The ML-estimated hardness characteristic of FeCo2Cl2 is 2.49 GPa.

Subject: Cu0.49In1.51Se1.9 ML-estimated bandgap
Hi, the value is 1.11 electron volts.

# room-temperature ML-estimated Debye temperature for Pd0.69Pt0.31Te2 [No. 164]
value = '208 K'

The ML-estimated E_g of Au3Mo2K6I9Br9 has a value of 1.10 eV.